Machine-learning estimates:

BaMgAgSn₂ (space group I-4m2, #119)
functional: ML-r²SCAN
predicted band gap: 0.00 eV

BaAg₂GeAs (space group I4mm, #107)
functional: ML-r²SCAN
predicted band gap: 0.00 eV

Nb₂CoO (space group P4/mmm, #123)
functional: ML-r²SCAN
predicted band gap: 0.00 eV

RbEuSe₂ (space group R-3m, #166)
functional: ML-r2SCAN+rVV10
predicted band gap: 0.00 eV

C₂₈H₂₆Cl₆N₄Zr (space group P-1, #2)
functional: ML-r2SCAN+rVV10
predicted band gap: 2.42 eV

Li₄Zn₄PtRh₂ (space group C2/m, #12)
functional: ML-r²SCAN
predicted band gap: 0.00 eV

Sr2Cu2S3 (space group C2/m)
functional: ML-r²SCAN
predicted band gap: 1.09 eV

La₆Mg₆Ag₂Hg₃As₆Pd₇ (space group Amm2, #38)
functional: ML-r²SCAN
predicted band gap: 0.00 eV